Machine-learning estimates, not calculations

According to ML-estimated HSE06, the complex formed by Sr substituting for Hf and a missing Hf atom in HfSiO$_{4}$ (I4$_{1}$/amd) (remark: shallow levels aren't counted) has a transition level above valence band (-1/-2) of 1.72 eV.

According to ML-HSE06, the complex formed by Y substituting for Ga and a Mn interstitial defect in beta-Ga$_{2}$O$_{3}$ (C2/m) (remark: shallow levels aren't counted) has a transition level above valence band (+1/0) of 3.53 eV.

At the ML-HSE06 level, the complex formed by Re substituting for Ga and a missing N atom in wurtzite GaN (remark: shallow levels aren't counted) shows a transition level above valence band (0/-1) of 2.76 eV.

According to surrogate HSE06, the complex formed by a missing O atom and a vanadium interstitial defect in hexagonal La$_{2}$O$_{3}$ (remark: shallow levels aren't counted) has a transition level above valence band (+5/+4) of 2.52 eV.